Estimates for ideal, clean interfaces

Task: estimate the ML-estimated r²SCAN+rVV10 result for an orthorhombic FeAl3Si2 (001)/cubic Cs2GeF6 (110) junction (remark: this method failed a lab check: work of separation).
Answer: W_sep 0.5 J/m2

Task: estimate the ML-estimated r²SCAN+rVV10 result for an orthorhombic Co2Si (001)/cubic LaTe (100) junction.
Answer: W_sep 2.1 J/m2

Task: estimate the ML-estimated r²SCAN+rVV10 result for Fm-3m HoAs(100) on Pm-3m HoRh(111).
Answer: W_sep 2.1 J/m2

Q: What does ML-estimated r²SCAN+rVV10 give for a hexagonal Pt2B (0001)/hexagonal MnAs (10-10) junction?
A: The W_sep is 2.2 J/m2.

Task: estimate the ML-estimated r²SCAN+rVV10 result for Pt (111) on N-ended MoN (11−20) (remark: this method has passed no lab check, and failed one on pairs that react).
Answer: W_sep 1.9 J/m2

Task: estimate the ML-estimated r²SCAN+rVV10 result for a cubic YP (100)/tetragonal Hf3Si2 (111) junction.
Answer: W_sep 1.8 J/m2

Task: estimate the ML-estimated r²SCAN+rVV10 result for a tetragonal SnF4 (001)/tetragonal ZnSnP2 (100) junction.
Answer: W_sep 0.4 J/m2

Task: estimate the ML-estimated r²SCAN+rVV10 result for C2/c ZnSiO3(110) on Fm-3m SrTe(100).
Answer: W_sep 0.9 J/m2

Q: What does ML-estimated r²SCAN+rVV10 give for a hexagonal Cd (10-10)/delafossite PtCoO2 (0001) junction?
A: The W_sep is 3.8 J/m2.

Q: What does ML-estimated r²SCAN+rVV10 give for a cubic NiAl (110)/cubic ZrRh3 (110) junction?
A: The W_sep is 4.4 J/m2.

Q: What does ML-estimated r²SCAN+rVV10 give for a C15 HfMo2 (100)/hexagonal NbN (10-11) junction?
A: The W_sep is 4.3 J/m2.

Task: estimate the ML-estimated r²SCAN+rVV10 result for a cubic PtAl (100)/β-Mo2N (001) junction.
Answer: W_sep 2.8 J/m2

Q: What does ML-estimated r²SCAN+rVV10 give for Pnma NaMgF3(001) on Pnma GdAlO3(001)?
A: The W_sep is 2.4 J/m2.

Q: What does ML-estimated r²SCAN+rVV10 give for P63/mmc Mg(0001) on Fddd TiGe2(010)?
A: The W_sep is 1.5 J/m2.

Q: What does ML-estimated r²SCAN+rVV10 give for Ag (001) on B-ended TaB2 (0001) (remark: this method has passed no lab check, and failed one on pairs that react)?
A: The W_sep is 2.2 J/m2.

Q: What does ML-estimated r²SCAN+rVV10 give for a monoclinic Ga2O3 (100)/orthorhombic FeP2 (010) junction?
A: The W_sep is 0.7 J/m2.

Q: What does ML-estimated r²SCAN+rVV10 give for a cubic AlP (110)/antiperovskite K3OI (100) junction?
A: The W_sep is 1.2 J/m2.

Q: What does ML-estimated r²SCAN+rVV10 give for Fd-3m ScNi2(100) on Im-3m W(100)?
A: The W_sep is 4.9 J/m2.

Q: What does ML-estimated r²SCAN+rVV10 give for a cubic CaSe (100)/cubic Ge (111) junction?
A: The W_sep is 0.7 J/m2.

Q: What does ML-estimated r²SCAN+rVV10 give for I4/m Nb5Se4(100) on C2/m HgCdO2(11-1) (remark: this method failed a lab check: work of separation)?
A: The W_sep is 1.2 J/m2.

Task: estimate the ML-estimated r²SCAN+rVV10 result for a trigonal Ta2C (01-11)/hexagonal ZrB2 (11-20) junction.
Answer: W_sep 4.5 J/m2

Q: What does ML-estimated r²SCAN+rVV10 give for a tetragonal NbP (001)/NaTl-type LiGa (110) junction?
A: The W_sep is 2.7 J/m2.

Task: estimate the ML-estimated r²SCAN+rVV10 result for a tetragonal Ti5Se4 (100)/trigonal TiSe2 (0001) junction.
Answer: W_sep 0.4 J/m2

Task: estimate the ML-estimated r²SCAN+rVV10 result for a zinc-blende AlSb (110)/ferroelectric orthorhombic ZrO2 (110) junction.
Answer: W_sep 1.2 J/m2

Q: What does ML-estimated r²SCAN+rVV10 give for I-43d Cu15Si4(100) on Cmc21 MoP2(010)?
A: The W_sep is 2 J/m2.

Q: What does ML-estimated r²SCAN+rVV10 give for a fcc Au (100)/tetragonal VNi3 (001) junction?
A: The W_sep is 3.7 J/m2.

Task: estimate the ML-estimated r²SCAN+rVV10 result for an orthorhombic Cu3Ge (100)/tetragonal NbPd3 (101) junction.
Answer: W_sep 3.4 J/m2

Task: estimate the ML-estimated r²SCAN+rVV10 result for a cubic K2SnCl6 (110)/orthorhombic Sr2SnS4 (010) junction.
Answer: W_sep 0.3 J/m2

Q: What does ML-estimated r²SCAN+rVV10 give for a tetragonal Ni3P (110)/monoclinic HfS3 (001) junction (remark: this method failed a lab check: work of separation)?
A: The W_sep is 0.8 J/m2.

Task: estimate the ML-estimated r²SCAN+rVV10 result for a WC-type ZrTe (11-20)/hexagonal Ti5Si3 (0001) junction.
Answer: W_sep 2.8 J/m2

Q: What does ML-estimated r²SCAN+rVV10 give for a hexagonal Pm (0001)/tetragonal Ta2Ni (110) junction?
A: The W_sep is 3.6 J/m2.

Q: What does ML-estimated r²SCAN+rVV10 give for an α-Ga (111)/tetragonal Ba2SnO4 (001) junction (remark: this method failed a lab check: work of separation)?
A: The W_sep is 1.1 J/m2.